Machine-learning estimates for real and hypothetical materials

| Compound | Space group | Case | Theory | Remark | Result |
|---|---|---|---|---|---|
| W6N | R-3, #148 | (10-11) surface plane | ML-r²SCAN | - | work function 4.40 eV |
| melt-quenched amorphous 28.1Al2O3·51.9HfO2·20Y2O3 | - | - | ML-r²SCAN+rVV10 | a learned potential made the glass | Young's modulus 137 GPa |
| C8H14O10S2 | P2_1, #4 | (100) surface plane, from the bulk band edges | ML-HSE06 | - | ionization energy 7.12 eV |
| hexagonal Ti2AlC(0001)/cubic VN(100) stack | - | - | ML-r²SCAN+rVV10 | this method failed a lab check | work of separation 3.79 J/m² |
| MgGeBi2 | R3m, #160 | - | ML-r²SCAN+rVV10 | - | energy of formation 0.03 eV/atom |
| melt-quenched amorphous Sn47Ge16Se6S31 | - | - | ML-r²SCAN+rVV10 | a learned potential made the glass | density 4.93 g/cm³ |
| Ag2MoPd8Pt6Au2 | P2, #3 | - | ML-r²SCAN | - | bulk modulus 201 GPa |
| SrZr3N4 | I4/mmm, #139 | - | ML-r²SCAN | - | plasma frequency 5.10 eV |
| Ca5Zr2N6 | C2/c | - | ML-HSE06 | - | estimated band gap 2.28 eV |
| Ti3Cu4Si2TeC | Pa-3 | - | ML-r²SCAN | - | bulk modulus 146 GPa |
| KPmMg2TaSb3O12 | Pc, #7 | for T = 300 K | ML-r²SCAN | - | isotopically pure lattice thermal conductivity 1.93 W/(m K) |
| ordered CdTe0.875S0.125 | F-43m, #216 | cadmium vacancy diffusion, ion charge: 2, path: the easiest | ML-HSE06 on a learned potential's paths | - | migration barrier 0.88 eV |
| BaPtSr3 | I4mm, #107 | - | ML-r²SCAN | - | shear modulus 10.2 GPa |
| amorphous Si55Al33Ca8Zr4 oxynitride with 7% N | - | - | ML-r²SCAN | a learned potential made the glass | static dielectric constant 6.49 |
| Na4PdSnO6 | C2, #5 | - | ML-r²SCAN | - | hole mass 4.6 m_e |
| a-In0.9Ti0.1O1.55/GaN gate stack | - | - | ML-r²SCAN with hybrid band edges | a learned potential made the glass; this method failed a lab check | electron barrier -1.34 eV |